Surrogate-model predictions

Within estimated r2SCAN+rVV10, Ir3Si(001)/V(110) is found to have a work per unit area to separate the interface into two free surfaces of 6.64 J m⁻².
Within estimated r2SCAN+rVV10, P-3m1 Sb2Te(0001) on Cmcm CsCuO(010) (remark: this method failed a lab check: work of separation) is found to have a work per unit area to separate the interface into two free surfaces of 0.32 J m⁻².
P42/mnm MoO2(101) on P63/mmc AgCoO2(0001) was studied in estimated r2SCAN+rVV10 (remark: this method failed a lab check: work of separation), where its work per unit area to separate the interface into two free surfaces equals 1.58 J m⁻².
Within estimated r2SCAN+rVV10, RuAl(100)/ErAs(100) is found to have a work per unit area to separate the interface into two free surfaces of 4.03 J m⁻².
Pd(001) deposited on BN(0001) (layered boron nitride structure) was studied in estimated r2SCAN+rVV10 (remark: this method failed its lab check), where its reversible work per unit area to separate the interface into two free surfaces equals 0.6 J m⁻².
TiN(001) deposited on LiYF4(101) (scheelite structure) was studied in estimated r2SCAN+rVV10 (remark: this method failed a lab check: a work of adhesion's change between two substrates), where its reversible work per unit area to separate the interface into two free surfaces equals 0.58 J m⁻².
Within estimated r2SCAN+rVV10, Cmcm ScSi(111) on R-3m RbDyO2(10-14) (remark: this method failed a lab check: work of separation) is found to have a work per unit area to separate the interface into two free surfaces of 1.02 J m⁻².
P4/mmm NbIr(101) on R-3m NaScO2(10-11) was studied in estimated r2SCAN+rVV10 (remark: this method failed a lab check: work of separation), where its work per unit area to separate the interface into two free surfaces equals 1.42 J m⁻².
Within estimated r2SCAN+rVV10, TiGa3(001)/Mg4Nb2O9(0001) (remark: this method failed a lab check: work of separation) is found to have a work per unit area to separate the interface into two free surfaces of 0.84 J m⁻².
NiAl(110)/BaCu4S3(010) was studied in estimated r2SCAN+rVV10 (remark: this method failed a lab check: work of separation), where its work per unit area to separate the interface into two free surfaces equals 0.64 J m⁻².
P63/mmc Ti2GaN(0001) on P6/mmm YSi2(11-20) was studied in estimated r2SCAN+rVV10, where its work per unit area to separate the interface into two free surfaces equals 3.22 J m⁻².
BeO2H2(001)/BeO(11-20) was studied in estimated r2SCAN+rVV10, where its work per unit area to separate the interface into two free surfaces equals 1.44 J m⁻².
Within estimated r2SCAN+rVV10, hexagonal C(0001)/K2PdCl6(111) (remark: this method failed a lab check: work of separation) is found to have a work per unit area to separate the interface into two free surfaces of 0.2 J m⁻².
Within estimated r2SCAN+rVV10, Ce(111) deposited on Ca-terminated CaZrO3(010) (orthorhombic perovskite structure) (remark: this method failed a lab check: a work of adhesion's change between two substrates) is found to have a reversible work per unit area to separate the interface into two free surfaces of 1.35 J m⁻².
Within estimated r2SCAN+rVV10, Nb2GaC(10-10)/NiSi(001) is found to have a work per unit area to separate the interface into two free surfaces of 2.48 J m⁻².
Within estimated r2SCAN+rVV10, Os(0001) on ZnF2(100) (rutile structure) (remark: this method has passed no lab check, and failed one on pairs that react) is found to have a reversible work per unit area to separate the interface into two free surfaces of 0.86 J m⁻².